Estimates from a network trained on simulations for known or invented materials:

Mo host with Na solute at T = 650 K by ML-DFT-r2SCAN => free energy of segregation to grain boundaries -1.14 eV